Within ML-HSE06, monoclinic Ba2V2Te2O11 (P2_1/m, no. 11) is found to have a high-frequency relative permittivity of 3.6. Within ML-r2SCAN+U and HSE06, Sr3Al2Sn3O12 (Ia-3d) is found to have a high-frequency relative permittivity of 3.4.